ML-r2SCAN with spin–orbit coupling gives monoclinic AgBaBe9P12SSb7 (C2, No. 5) a band gap Eg including spin-orbit coupling (r2SCAN) of 0.52 eV.
ML-r2SCAN with spin–orbit coupling gives trigonal Ag3NaS24Sb4Te4 (P-31c, No. 163) a band gap Eg including spin-orbit coupling (r2SCAN) of 0.80 eV.
ML-r2SCAN with spin–orbit coupling gives tetragonal CeO2 (cerium oxide) (P4/nbm, No. 125) a band gap Eg including spin-orbit coupling (r2SCAN) of 1.89 eV.
ML-r2SCAN with spin–orbit coupling gives orthorhombic SnS3 (tin sulfide) (P2_12_12, No. 18) a band gap Eg including spin-orbit coupling (r2SCAN) of 0.77 eV.
ML-r2SCAN with spin–orbit coupling gives tetragonal GeI2K (P4/mmm, No. 123) a band gap Eg including spin-orbit coupling (r2SCAN) of 0.45 eV.
ML-r2SCAN with spin–orbit coupling predicts that monoclinic Ge2NaO6Y (C2/c, No. 15) has a band gap Eg including spin-orbit coupling (r2SCAN) of 4.32 eV.
ML-r2SCAN with spin–orbit coupling predicts that orthorhombic LuNO4 (Aem2, No. 39) has a band gap Eg including spin-orbit coupling (r2SCAN) of 3.27 eV.
ML-r2SCAN with spin–orbit coupling predicts that C18H22P2O4 (P-1) has a band gap Eg including spin-orbit coupling (r2SCAN) of 3.91 eV.
ML-r2SCAN with spin–orbit coupling gives monoclinic FMoO4Sc (C2/m, No. 12) a band gap Eg including spin-orbit coupling (r2SCAN) of 4.21 eV.
ML-r2SCAN with spin–orbit coupling gives monoclinic CaO6SbScSr (Pc, No. 7) a band gap Eg including spin-orbit coupling (r2SCAN) of 4.61 eV.
ML-r2SCAN with spin–orbit coupling predicts that triclinic B3FO9Sr5 (P-1, No. 2) has a band gap Eg including spin-orbit coupling (r2SCAN) of 4.70 eV.
ML-r2SCAN with spin–orbit coupling predicts that cubic Li-Nb-Ir-Al compound LiNbIrAl (F-43m, No. 216) has a band gap Eg including spin-orbit coupling (r2SCAN) of 0.54 eV.